## cubic strontium fluoride (110) deposited on cubic cuprous oxide (110), coincidence cell 2
ML-r²SCAN+rVV10 with HSE06 band edges results
ΔEv (film relative to the substrate): -4.8 eV